Machine-learning estimates, not calculations

- quartz (SiO2) in P3221, Hf_Si-O_Si complex: surrogate HSE06 association energy for Hf_Si(0) + O_Si(+2) → Hf_Si–O_Si(+2) 0.97 eV
- Hf0.5Zr0.5O2 in hafnia's polar orthorhombic form, with Hf and Zr in alternate (001) planes, first-neighbour pair formed by Sb occupying one Hf site and Na on the Zr sublattice: surrogate HSE06 association energy for Na_Zr(-1) + Sb_Hf(+1) → Na_Zr–Sb_Hf(0) 0.5 eV
- monoclinic Ga2O3, single Co interstitial immediately neighbouring the F_O substitutional defect: ML-estimated HSE06 defect-pair binding energy for F_O(+1) + Co_i(+1) + 2 e⁻ → F_O–Co_i(0) -0.27 eV
- beta-Si3N4, Zn-for-Si substitution paired with interstitial vanadium: surrogate HSE06 (remark: shallow levels aren't counted) charge-state transition level (+/0) referenced to the VBM 0.73 eV
- monoclinic HfO2, Co atom at an interstitial site beside Te substituting for O: estimated HSE06 binding energy (positive if they attract) (Te_O(+2) + Co_i(+3) → Te_O–Co_i(+5)) -0.58 eV
- diamond, one O atom in an interstitial position and a single Al atom replacing C on neighbouring sites: ML-predicted HSE06 (remark: shallow levels aren't counted) thermodynamic -1/-3 level above the valence band 4.68 eV
- silicon, nearest-neighbor pair of La substituting for Si and Au in place of one Si atom: ML-HSE06 complex binding energy with E_F at the valence band's top 1.63 eV
- cubic CdTe, Ca in place of one Cd atom paired with F in place of one Te atom: ML-HSE06 complex binding energy with E_F at the conduction band's bottom 0.63 eV
- wurtzite GaN, 1NN complex of the Be interstitial with Nb on the Ga sublattice: ML-estimated HSE06 binding energy with pair and constituents neutral 0.81 eV
- monoclinic ZrO2 in P21/c, Na substituting for Zr next to Te replacing an O atom: ML-HSE06 binding energy for all-neutral constituents 4.7 eV
- SiGe in F-43m, interstitial Al in the +3 charge state, ordered zinc-blende: ML-r2SCAN energy barrier for diffusion (excluding formation) 0.86 eV
- anatase TiO2, Mg substituting for Ti next to the S_O substitutional defect: ML-predicted HSE06 (remark: shallow levels aren't counted) position of the +4/+2 level above the VBM 2.05 eV
- hexagonal La2O3 in P-3m1, Fe on La's site next to Lu on La's site: estimated HSE06 pair binding energy for a Fermi level at the conduction band's bottom -0.01 eV
- h-BN in P63/mmc, F interstitial in the first coordination shell of the H interstitial: ML-predicted HSE06 (remark: shallow levels aren't counted) transition level above valence band (0/-2) 4.6 eV
- orthorhombic Si2N2O, Te on O's site next to a vacancy of Si: ML-HSE06 energy lowering upon pairing, Te_O(0) + v_Si(-2) → Te_O–v_Si(-2) 4.76 eV
- 4H-SiC, nearest-neighbour pair of substitutional Sn on the C site and Si on the C sublattice: ML-predicted HSE06 energy released by the reaction Si_C(0) + Sn_C(+1) → Si_C–Sn_C(+1) 0.38 eV
- w-AlN, C on Al's site next to C on N's site: ML-estimated HSE06 binding energy (positive if they attract) (C_Al(+1) + C_N(+3) → C_Al–C_N(+4)) 3.29 eV
- ceria (CeO2) in Fm-3m, Si_Ce-Si_O complex: surrogate HSE06 charge-neutral pair binding energy 2.02 eV
- θ-Al2O3, +6 state of W(i): estimated r2SCAN migration enthalpy 2.72 eV
- HfSiO4 in I41/amd, diffusing Ar interstitials carrying total charge 0, zircon-type: ML-r2SCAN migration energy 0.15 eV
- InGaZnO4 in P2/m, nearest-neighbor pair of P substituting for Zn and Ag in place of one In atom, an ordered alloy: ML-HSE06 (remark: shallow levels aren't counted) +1/-1 charge-state transition energy above the VBM 2.89 eV
- tetragonal SrTiO3, C_Sr-Fe_Sr pair: estimated HSE06 charge-conserving binding energy for C_Sr(0) + Fe_Sr(-1) → C_Sr–Fe_Sr(-1) 0.37 eV
- cassiterite (SnO2), Si in place of one Sn atom paired with a N interstitial: surrogate HSE06 binding energy for Si_Sn(0) + N_i(+2) → Si_Sn–N_i(+2) 1.24 eV
- zinc-blende GaAs in F-43m, interstitial C next to interstitial N: surrogate HSE06 complex binding energy for total charge 0 1.87 eV
- ZnTe in F-43m, complex of the Te_i defect and substitutional La on the Zn site at nearest-neighbour separation: ML-predicted HSE06 binding energy for all-neutral constituents 0.27 eV
- diamond-cubic Ge in Fd-3m, nearest-neighbor pair of a Mn_i interstitial and O on the Ge site: ML-estimated HSE06 (remark: shallow levels aren't counted) thermodynamic charge transition level (+1/0) from the valence band 0.44 eV
- zinc-blende InP in F-43m, complex of a single Na atom replacing In and Li occupying one In site at nearest-neighbour separation: surrogate HSE06 (remark: shallow levels aren't counted) transition level for -2/-3 relative to the VBM 0.89 eV